Machine-learning estimates, not calculations

Compound	Space group	System	Functional	Remark	Result
alpha-Al2O3	-	O_i–V_Al center	surrogate HSE06	shallow levels aren't counted	transition level ε(3+/2+) measured from the VBM 0.22 eV
monoclinic ZrO2	P21/c, no. 14	Ge_Zr–As_O center	ML-HSE06	-	complex binding energy for (As_O–Ge_Zr)^5+ from As_O^5+ + Ge_Zr^0 (energy released on pairing) 1.93 eV
α-quartz SiO2	P3221, no. 154	Zn_Si–Ba_Si center	surrogate HSE06	-	complex binding energy for (Ba_Si–Zn_Si)^3- from Ba_Si^- + Zn_Si^2- (energy released on pairing) -0.5 eV
monoclinic InGaZnO4	P2/m, no. 10	Sr_Zn–Al_Zn center, ordered alloy structure	surrogate HSE06	-	complex binding energy for (Al_Zn–Sr_Zn)^+ from Al_Zn^+ + Sr_Zn^0 (energy released on pairing) 0.09 eV